A fitted model's guesses for known or invented materials (not calculations)

With ML-r²SCAN, we obtain for a Sc₃Co₂Ni(110) slab (space group P4/mmm, #123) a surface energy of 1.76 J/m2.
Calculations on a Mg₃HfPt₁₂(201) slab (space group P4/mmm, #123) with an ML model of the study of adsorption in HSE06+D4 (starting from r2SCAN's structures) yield an adsorption energy of O by HSE06+D4 of 0.31 eV.
Calculations on β-Al0.5In0.25Ga1.25O3/β-Al1.25In0.5Ga0.25O3 on β-Al1.25In0.5Ga0.25O3(001) with an ML model of a dielectric-dependent hybrid+SOC (remark: this method failed a lab check) yield an electron barrier from the first layer into the second of 0.24 eV.
Calculations on a SrPd₂As₂(100) slab (space group I4/mmm, #139) with ML-r²SCAN yield a work function of 3.90 eV.
Calculations on a Cs₂Tl₅Ag₃Mg₂Hg₂S₁₄(10-2) slab (space group P2₁, #4) with ML-r²SCAN yield an ionization energy of 5.14 eV.
Calculations on an In₂Sb(301) slab (space group I4₁/amd, #141) with ML-r2SCAN+rVV10 yield a work function of 4.20 eV.
Calculations on Sc₂SbNSe₃ (space group P-3m1, #164) with ML-r2SCAN and r2SCAN+rVV10 yield a static permittivity of 48.6.
With ML-r2SCAN+rVV10 with HSE06 band edges, we obtain for the PtCoO₂(11-20)/CaBr₂(100) interface (remark: this method failed a lab check) an electron barrier of 3.44 eV.